Surrogate-model predictions

Q: What does ML-estimated r2SCAN+rVV10 give for rhombohedral LaCuO3(01-12) on top of tetragonal BaWO4(001) (remark: this method failed a lab check: work of separation)?
A: The ideal work of separation is 1.06 J/m2.

Q: What does ML-estimated r2SCAN+rVV10 give for cubic CdS(100) on top of cubic CuI(100)?
A: The ideal work of separation is 1.24 J/m2.

Task: estimate the ML-estimated r2SCAN+rVV10 result for the Be(0001)–BeAl2O4(100) interface (remark: this method failed a lab check: a work of adhesion's change between two substrates).
Answer: ideal work of separation 1.76 J/m2

Task: estimate the ML-estimated r2SCAN+rVV10 result for the Pd(001)–rutile-type TiO2(100) interface (remark: this method failed a lab check: a work of adhesion's change between two substrates).
Answer: ideal work of separation 0.91 J/m2

Q: What does ML-estimated r2SCAN+rVV10 give for the RuAl(110)–Mo2B(101) interface (remark: this method has passed no lab check, and failed one on pairs that react)?
A: The ideal work of separation is 4.62 J/m2.

Q: What does ML-estimated r2SCAN+rVV10 give for tetragonal NbAs(001) on top of monoclinic InTaO4(11-1) (remark: this method failed a lab check: work of separation)?
A: The ideal work of separation is 2.82 J/m2.

Task: estimate the ML-estimated r2SCAN+rVV10 result for Fd-3m Ge(110) on P63mc InN(11-20).
Answer: ideal work of separation 1.8 J/m2

Task: estimate the ML-estimated r2SCAN+rVV10 result for cubic Ag(111) on top of orthorhombic FeSi2(110) (remark: this method failed a lab check: work of separation).
Answer: ideal work of separation 2.28 J/m2